According to ML-r2SCAN+U, Al2Ca9O13 (space group C2/m, monoclinic) has a bulk modulus of 112 GPa.